Approximate values from a learned model for possibly hypothetical materials.

crystal, space group, case, functional, result
RhCoO₃, P6₃/mmc, neutral vacancy on the oxygen sublattice (VO), ML-hybrid DFT (HSE06), change of the net moment by a vacancy 0.005 μB
CaPtAl, Pnma, -, ML-DFT (r2SCAN), highest plasma frequency 5.21 eV
KMn₄O₈, I4/m, (110) slab, ML-DFT (r2SCAN), tensile surface stress averaged over directions 0.72 N/m
PtRh₂S₄, Fd3̄m, -, ML-DFT (r2SCAN), mean interband ε2 from 800 to 2500 nm 12.9
Ti₅Al, P6̄2m, -, ML-DFT (r2SCAN), cohesive energy 4.65 eV/atom
ordered Ba₀.₅Sr₄.₅Zn, Pmc2₁, -, ML-DFT (r2SCAN), states at the Fermi level 0.81 per eV per atom
Ti₂PtNi, I4̄m2, -, ML-DFT (r2SCAN), rms Fermi velocity 2.88 ×10⁵ m/s
Mg₄SiAg₂Te₇, C2/c, neutral vacancy on the silver sublattice (VAg), ML-DFT (r2SCAN), change of the net moment by a vacancy 0.001 μB
La2Ga14Cu21Ag3S40, P-1, -, ML-r2SCAN+rVV10, volume 18.6 Å³ per atom
Ag3AuAl2, C2/m, -, ML-DFT (r2SCAN), least unscreened plasma energy over polarisations 5.59 eV
HfZnGaAg₃F₁₂, I4̄2m, -, ML-r2SCAN shifted to the HSE06 gap, predicted onset above band gap 0.936 eV
MoNi₄Rh, F4̄3m, -, ML-DFT (r2SCAN), bulk over shear modulus 2.04
CuS₂O₅, Cmcm, -, ML-r2SCAN+rVV10, transverse sound speed 1.95 km/s
Hf4CrZn3, P4/mmm, -, ML-DFT (r2SCAN), mean interband ε2 from 800 to 2500 nm 27.5
C₈H₁₂N₂S₄, P2₁/c, -, ML-r2SCAN+rVV10 and HSE06, birefringence 0.218
CsNaH₁₆N₆, P2/m, -, ML-r2SCAN+rVV10, hole mass (along c) 7.8 m_e